Output of a DFT surrogate for possibly hypothetical materials (not simulated directly)

When the Ba2Cu2Bi2Sb2Te9 (0001) surface (P-3, trigonal) (from the bulk band edges) is calculated with ML-HSE06, the ionization potential is 5.03 eV. We ran ML-r²SCAN+U on Fe2Ni2N4O15 (Pm, monoclinic) and found that its hole mass is 8.3 m_e. When InSCN (C2/c, monoclinic) is calculated with ML-r2SCAN, the electron effective mass is 0.63 m_e. When the ScPtSb(110) [F-43m]/GeS(100) [Pnma] interface is calculated with ML-r²SCAN+rVV10 with HSE06 band edges, the valence offset (film less substrate) is 1.04 eV. We ran ML-r2SCAN on BaPt2BGe (P4/nmm, tetragonal) and found that its plasma frequency is 4.31 eV. When neutral V_Pd in Sr2Mn3Pd2Pt2 (C2/c, monoclinic) (Pd-rich limit) is calculated with ML-r2SCAN, the formation energy is 1.65 eV. When SrCaO2 (I41/amd, tetragonal) is calculated with ML-r2SCAN, the shear modulus is 65 GPa. When a MoNi4 contact to 6H-SiC(0001) is calculated with ML-r²SCAN with HSE06 band edges (remark: this method failed a lab check), the electron barrier is 1.31 eV. When the (112) surface of BaLa2NiO5 (I4/mcm) (from the bulk band edges) is calculated with ML-HSE06, the ionization potential is 5.13 eV. We ran ML-r2SCAN on neutral V_Ni in Ni3Al2Si3 (P4/mmm, tetragonal) (Ni-rich limit) and found that its formation energy is 1.23 eV. We ran ML-HSE06 on PdRu15O32 (Cm, monoclinic) and found that its estimated band gap is 0.72 eV. We ran ML-r²SCAN+D4 on the Ti2Y (001) surface (P4/nmm, tetragonal) and found that its surface energy is 0.91 J/m2. When W5Si3 on H-terminated diamond(111) is calculated with ML-r²SCAN with HSE06 band edges (remark: this method failed a lab check), the electron barrier is 4.87 eV. We ran ML-r2SCAN on LiNH2 (Fddd, orthorhombic) and found that its formation energy is -0.55 eV/atom. When the VTe2 (11-1) surface (C2/m, monoclinic) is calculated with an ML model of the study of adsorption in HSE06+D4 (starting from r²SCAN's structures), the adsorption energy of H by HSE06+D4 is 0.29 eV. We ran ML-r²SCAN+rVV10 with HSE06 band edges on the CuCl(100) [F-43m]/GaN(11-20) [P63mc] interface and found that its valence offset (film less substrate) is 0.84 eV. When V4WMn (P2/m, monoclinic) is calculated with ML-r2SCAN, the formation energy is -0.05 eV/atom. We ran ML-r²SCAN+rVV10 on Cs2RbRhCl6 (Fm-3m, cubic) and found that its shear modulus is 10.0 GPa. We ran ML-r2SCAN on Mg4CrRh5 (P4/mmm, tetragonal) and found that its plasma frequency is 4.37 eV. When the NiMnSb2O6 (001) surface (C2/c, monoclinic) (from the bulk band edges) is calculated with ML-HSE06, the ionization potential is 5.53 eV. When C17H13ClN2O (P-1, triclinic) is calculated with ML-r²SCAN+rVV10, the electron effective mass is 6.5 m_e. We ran ML-r²SCAN+rVV10 on RuAl(110) on ZnTiO3(10−14) (remark: this method failed a lab check) and found that its work of separation is 1.56 J/m². When amorphous Ge84Ca12Ti4 oxide is calculated with ML-r²SCAN with HSE06's shift (remark: a learned potential made the glass; this method failed a lab check), the estimated Tauc gap is 4.58 eV. When a dilute Fe solute in fcc Ag is calculated with ML-r2SCAN, the heat of solution from its element is 1.23 eV.